formula	symmetry	case	functional	result
Pb2IClF2	P3m1	-	ML-r2SCAN+rVV10 shifted to the HSE06 gap	direct-transition absorption onset at α = 10 × 10⁴ cm⁻¹ 4.36 eV
fluorite thoria	-	300 K	ML-r2SCAN	lattice contribution to the thermal conductivity with 100 nm grains 10.9 W/(m K)